Machine-learning estimates for real and hypothetical materials (not simulated directly)

Crystal  Symmetry  Theory  Result
MgCd2Te3  Cc  ML-r2SCAN+rVV10 and r2SCAN  ⟨ħω_LO⟩ 22.9 meV
Ba2NiCa2Ge4 (barium nickel calcium germanide)  #12  ML-r2SCAN+rVV10  stiffness coefficient c13 27 GPa
Cu6KSb (copper potassium antimonide)  #187  ML-DFT-r2SCAN  Q_LSP (−ε′/ε″) at 633 nm 0.67
Br2CdH12P2Si12  #15  ML-r2SCAN+rVV10  electron effective mass along c 0.90 m₀
Fe2S3 (iron sulfide)  #8  ML-r2SCAN+rVV10 and r2SCAN  αe 0.61
Ba4PAsI2  P2/m  ML-r2SCAN+rVV10  cohesive energy Ec 4.02 eV/atom
Au-Mo compound Au3Mo  #65  ML-DFT-r2SCAN  plasma frequency along the direction where it is lowest 5.18 eV
Fm-3m LaS(100) on P6/mmm CrIn2(10-11)  -  ML-r2SCAN+rVV10  ΔΦ (film relative to the substrate) -2.14 eV
Bi2CuRuO6 (bismuth copper ruthenium oxide)  #12  ML-r2SCAN+U  interconnect figure of merit ρλ 135 ×10⁻¹⁶ Ω m²
MnScInS4  Imma  ML-r2SCAN and PBEsol+U  n 2.77
Na2KTaTe4 (sodium potassium tantalum telluride)  #121  ML-DFT-HSE06  estimated smallest same-k valence-to-conduction gap with SOC 1.61 eV
Fe4In3IrNb2Ti4  #65  ML-DFT-r2SCAN  stiffness coefficient c33 202 GPa